Estimated by a model fitted to DFT

At the ML-estimated HSE06 level, the nearest-neighbour configuration of the Cu_i defect and an interstitial C atom in HfZrO4 (Pc) (an ordered alloy) shows a E_B (neutral) of 2.1 eV.

At the ML-predicted HSE06 level, a complex of a single Ag atom replacing Ga and the Ga interstitial at nearest-neighbour separation in β-Ga2O3 (remark: shallow levels aren't counted) shows a transition level above valence band (+2/+1) of 0.8 eV.

According to ML-estimated HSE06, O substituting Si and migrating via a Si vacancy carrying total charge +1 in 3C-SiC has a migration barrier of 7.31 eV.

At the ML-estimated r2SCAN level, Ta atom at an interstitial site in the -1 charge state in SiGe (ordered zinc-blende) shows a diffusion barrier of 2.04 eV.